Estimated by a model fitted to DFT

compound & method & remark & work of separation [J/m²] \\
\hline
YPd$_3$(100) [Pm-3m] on a CuAl(11-2) [C2/m] substrate & ML-r2SCAN+rVV10 & - & 3.6 \\
WB$_2$(0001) [P6$_3$/mmc] on a Cu$_3$Ge(001) [Pmmn] substrate & ML-r2SCAN+rVV10 & - & 4 \\
R3m NiS(11-20) on Pmmn Ag3Sn(001) & ML-r2SCAN+rVV10 & - & 1.1 \\
Ti(0001) on TaSi2(0001) (C40 structure) & ML-r2SCAN+rVV10 & this method has passed no lab check, and failed one on pairs that react & 4.7 \\
RuAl(100) [Pm-3m] on a Sb$_2$Te$_3$(0001) [R-3m] substrate & ML-r2SCAN+rVV10 & this method failed a lab check: work of separation & 3 \\
Os(0001) bonded to TaN-terminated Ta$_2$N(11−21) (ε-Fe2N structure) & ML-r2SCAN+rVV10 & this method has passed no lab check, and failed one on pairs that react & 5.2 \\
Au(001) bonded to GeO$_2$(110) (rutile structure) & ML-r2SCAN+rVV10 & this method failed a lab check: a work of adhesion's change between two substrates & 0.8 \\
CuAlTe$_2$(110) [I-42d] on a Li$_2$Se(110) [Fm-3m] substrate & ML-r2SCAN+rVV10 & - & 0.9 \\
P63/mmc NiSb(10-11) on P4/mmm MnPd(110) & ML-r2SCAN+rVV10 & - & 2.8 \\
Co(110) [Fm-3m] on an YVO$_4$(100) [I4$_1$/amd] substrate & ML-r2SCAN+rVV10 & this method failed a lab check: work of separation & 1.2 \\
PtSn(10-10) [P6$_3$/mmc] on a ZnO(11-20) [P6$_3$mc] substrate & ML-r2SCAN+rVV10 & this method failed a lab check: work of separation & 1 \\
TiSi$_2$(010) [Cmcm] on a SnO$_2$(100) [P4$_2$/mnm] substrate & ML-r2SCAN+rVV10 & this method failed a lab check: work of separation & 2.8 \\
Bi$_2$OS$_2$(001) [P4/nmm] on a PtF$_4$(100) [Fdd2] substrate & ML-r2SCAN+rVV10 & - & 1.1 \\
Ti$_2$GaC(10-10) [P6$_3$/mmc] on a CuRhO$_2$(10-14) [R-3m] substrate & ML-r2SCAN+rVV10 & this method failed a lab check: work of separation & 3.4 \\
P63mc InN(11-20) on R-3 CaSnO3(01-12) & ML-r2SCAN+rVV10 & - & 2.4 \\
Ti$_5$Si$_3$(0001) [P6$_3$/mcm] on a SnSb$_2$Te$_4$(0001) [R-3m] substrate & ML-r2SCAN+rVV10 & this method failed a lab check: work of separation & 2.2 \\
Ba(110) bonded to YTaO$_4$(−111) (M′-fergusonite structure) & ML-r2SCAN+rVV10 & this method failed a lab check: a work of adhesion's change between two substrates & 0.9 \\
Ca(100) [Fm-3m] on a PbI$_2$(0001) [P6$_3$mc] [4H polytype] substrate & ML-r2SCAN+rVV10 & this method failed a lab check: work of separation & 1.1 \\
SrPd$_5$(10-10) [P6/mmm] on a PdSi(101) [Pnma] substrate & ML-r2SCAN+rVV10 & - & 3.5 \\
HfSiO$_4$(101) [I4$_1$/amd] on an AgGaS$_2$(110) [I-42d] substrate & ML-r2SCAN+rVV10 & - & 0.9 \\
Mo$_3$Te$_4$(01-12) [R-3] on a CdS(110) [F-43m] substrate & ML-r2SCAN+rVV10 & this method failed a lab check: work of separation & 0.4 \\
MoP$_2$(010) [Cmc2$_1$] on a TiAl$_3$(112) [I4/mmm] substrate & ML-r2SCAN+rVV10 & - & 2.3 \\
TiB(210) [Pnma] on a Ca$_2$PI(10-14) [R-3m] substrate & ML-r2SCAN+rVV10 & this method failed a lab check: work of separation & 1.3 \\
Fm-3m Co2FeAl(110) on R-3m KErS2(10-14) & ML-r2SCAN+rVV10 & this method failed a lab check: work of separation & 1.2 \\